Estimates from a network trained on simulations (not calculations).

AuIn4Pt (space group P4/mmm), (112) slab
functional: ML-RPBE
adsorption energy of H by RPBE: 0.08 eV

a-Si27.5Ba4.5Ge2.8O65.2
functional: ML-r²SCAN+rVV10
remark: a learned potential made the glass
density: 2.88 g/cm³

ZnGe(SO4)3 (space group R3c), at 300 K
functional: ML-r2SCAN
isotopically pure lattice thermal conductivity: 1.51 W/(m K)

LaNPdSi (space group P4/nmm)
functional: ML-HSE06
estimated band gap: 0.00 eV

a-Al29.9Na16.8O53.3
functional: ML-r2SCAN
remark: a learned potential made the glass
static dielectric constant: 7.47

ZrTe3(001) (P21/m)/SrTe(100) (Fm-3m) interface
functional: ML-r²SCAN+rVV10 with HSE06 band edges
remark: this method failed a lab check
electron barrier: 2.18 eV

a-In21.6Y9.6Sn7.3O61.5
functional: ML-r²SCAN+rVV10
remark: a learned potential made the glass
Young's modulus: 112 GPa

amorphous SiO2/HfO2 with an oxide layer of Nb
functional: ML-r2SCAN
remark: a learned potential made the glass; this method failed a lab check; the HfO2 is largely crystalline
threshold shift: -0.238 V

Immm Sr2PdO3(101) on P3121 AlPO4(0001)
functional: ML-r²SCAN+rVV10 with HSE06 band edges
valence offset (film less substrate): 2.65 eV

As2O8SrZn2 (space group P-1)
functional: ML-r²SCAN+U
remark: without LO-TO splitting
highest zone-center phonon: 897 cm-1

CsAl6O2N5 (space group I-42m)
functional: ML-HSE06
estimated band gap: 4.37 eV

film of Zr3In on O-terminated diamond(001)
functional: ML-r²SCAN with HSE06 band edges
remark: this method failed a lab check
electron barrier: 3.20 eV